1. CoLiSi9N12 in #64, absolute temperature 300 K: ML-DFT-r2SCAN tunnelling percent of conductivity 2
2. Mg2Sc2O7 in #8: ML-r2SCAN+U gap slope with pressure 15 meV/GPa